Estimated by a model fitted to DFT

P63/mmc VP(10-10) on I4/mmm Y2BiO2(103) / surrogate r²SCAN+rVV10 / work of separation W_sep: 1.15 J m-2
Sn(100)/NbIr3(110) / surrogate r²SCAN+rVV10 / work of separation W_sep: 3.62 J m-2
Ti(0001)/OsAs2(101) / surrogate r²SCAN+rVV10 (remark: this method failed a lab check: work of separation) / work of separation W_sep: 4.48 J m-2
WC(11-20)/Hf(10-11) / surrogate r²SCAN+rVV10 / work of separation W_sep: 5 J m-2
InPS4(100)/PbCl2(101) / surrogate r²SCAN+rVV10 / work of separation W_sep: 0.39 J m-2
Ca(001) on C(110) (diamond structure) / surrogate r²SCAN+rVV10 (remark: this method failed its lab check) / work of separation W_sep: 2.8 J m-2
Co(0001) on V2C(110) (ζ-Fe2N structure) / surrogate r²SCAN+rVV10 (remark: this method has passed no lab check, and failed one on pairs that react) / work of separation W_sep: 4.15 J m-2
Be(0001)/In2Ge2O7(110) / surrogate r²SCAN+rVV10 (remark: this method failed a lab check: work of separation) / work of separation W_sep: 1.86 J m-2
HfN(100)/Ba4Sb2O(001) / surrogate r²SCAN+rVV10 (remark: this method failed a lab check: work of separation) / work of separation W_sep: 0.78 J m-2
SrTl(110)/KYS2(10-14) / surrogate r²SCAN+rVV10 (remark: this method failed a lab check: work of separation) / work of separation W_sep: 0.67 J m-2
Mo3Ge(111)/Re(10-10) / surrogate r²SCAN+rVV10 / work of separation W_sep: 4.85 J m-2
Fm-3m TaC(100) on R-3m CuFeO2(01-12) / surrogate r²SCAN+rVV10 (remark: this method failed a lab check: work of separation) / work of separation W_sep: 2.15 J m-2
I41md NbP(001) on Fm-3m Co2FeAl(111) / surrogate r²SCAN+rVV10 / work of separation W_sep: 4.82 J m-2
LaRh2(111)/ScPd3(111) / surrogate r²SCAN+rVV10 / work of separation W_sep: 3.04 J m-2
C2/c BiVO4(010) on Fm-3m NaF(100) / surrogate r²SCAN+rVV10 / work of separation W_sep: 0.38 J m-2
Pd3Te2(010)/V(100) / surrogate r²SCAN+rVV10 / work of separation W_sep: 3.76 J m-2
Pm-3m TiRu(111) on Pnma GaO2H(100) / surrogate r²SCAN+rVV10 (remark: this method failed a lab check: work of separation) / work of separation W_sep: 1.73 J m-2
Pb(001)/TiSi(001) / surrogate r²SCAN+rVV10 (remark: this method has passed no lab check, and failed one on pairs that react) / work of separation W_sep: 1.35 J m-2
WSi2(001)/Ca3PN(100) / surrogate r²SCAN+rVV10 (remark: this method failed a lab check: work of separation) / work of separation W_sep: 2.3 J m-2
SrSn2As2(0001)/Ni3Ge(100) / surrogate r²SCAN+rVV10 / work of separation W_sep: 2.27 J m-2
C2/m Sr2Ru3O10(10-1) on Pm-3m ZrIr3(110) / surrogate r²SCAN+rVV10 / work of separation W_sep: 4.04 J m-2
LaMg3(100)/LaCuO3(01-12) / surrogate r²SCAN+rVV10 / work of separation W_sep: 8.06 J m-2
FePt(001)/BaO2(001) / surrogate r²SCAN+rVV10 (remark: this method failed a lab check: work of separation) / work of separation W_sep: 3.31 J m-2
YSb(100)/SnF3(100) / surrogate r²SCAN+rVV10 (remark: this method failed a lab check: work of separation) / work of separation W_sep: 0.76 J m-2